Machine-learning estimates, not calculations

At the estimated r²SCAN+rVV10 level, the MoSi2-type TaNi₂(001)/tetragonal TiSb₂(101) interface shows a separation work of 3.05 J m⁻².

According to estimated r²SCAN+rVV10, the tetragonal TiAl₃(001)/orthorhombic Pd₂B(101) interface has a separation work of 3.67 J m⁻².